Estimates, from a fitted model

For each compound: ML-estimated maximum zone-centre phonon frequency [cm⁻¹]; ML-estimated mean atomic volume [Å³]; ML-estimated formation enthalpy [eV/atom]; ML-estimated melting point [kelvin]
Sm2CrSi2CoO10 = 1005, 11.9, -3.04, 1800
Se0.85S0.15 = 357, 27, 0.01, 470
CsGe12 = 282, 23, -0.03, 830
CoGdO3 = 669, 10.5, -2.59, 2000
Sr3Ti1.77Fe0.23O6.965 = 719, 13.0, -3.31, 2000
SnP2 = 392, 21, -0.13, 930
Rb3NbAs8 (rubidium niobium arsenide) = 329, 30, -0.43, 980
Ag3CoO2 (silver cobalt oxide) = 443, 13.7, -0.47, 1100
AuSeS = 356, 22, -0.03, 790
CFN = 2383, 15.1, -0.33, 190
TiBrP = 410, 22, -1.21, 1200
TaS4 (tantalum sulfide) = 525, 22, -0.71, 1000
V2Te2O8.73S0.27 = 967, 13.1, -1.79, 1100
V4.77Se3.2S0.8 = 371, 15.9, -0.87, 1800
YGa3N4O12 = 1347, 12.7, -1.26, 880
MgGa3H3Cl8 = 1465, 23, -1.15, 340